* Ba2LaF7 (P21/c), T = 300 K: ML-r2SCAN isotopically pure lattice thermal conductivity 1.36 W/mK
* P4N4Br8 (P42/n), temperature: 300: ML-r2SCAN mean κ_lat at room temperature with no phonon–isotope scattering (r2SCAN phonon BTE) 0.93 W/mK
* single-layer InSe contacted by Cu (111): ML-r²SCAN+rVV10 work of adhesion W_adh for rigid separation 0.76 J/m²
* InAlAs2/amorphous TixGe1−xO2 (x = 0.7) interface: ML-r²SCAN with hybrid band edges (remark: a learned potential made the glass; this method failed a lab check) electron barrier from InAlAs2 into Ti0.7Ge0.3O2 0.77 eV
* Ca2TiS4 (Pbam): ML-r²SCAN+rVV10 CBM effective mass 1.01 m_0
* SiB0.289C0.667N0.267 glass (mass density 2.341 g cm⁻³): ML-r2SCAN (remark: a learned potential made the glass) static k value 12.5
* BaLaPd4GeSi3 (P21/m), (012) surface: ML-r2SCAN vacuum work function 3.53 eV
* Sr7V8O24 (Pa-3): ML-HSE06, on the structure from r²SCAN0 ε_∞ (HSE06) 6.55
* Cu5Zn3 (Cmmm): ML-r2SCAN plasma frequency ω_p 8.95 eV
* Zn5(CN2)4(OH)F (Imm2): ML-HSE06 optical permittivity ε_opt 2.99
* Y3InSe6 (Pnnm): ML-r²SCAN and r²SCAN+rVV10 optical permittivity ε_opt 8.8
* V5Si3 contact to diamond (110): ML-r²SCAN with HSE06 band edges (remark: this method failed a lab check) n-type Schottky barrier 4.30 eV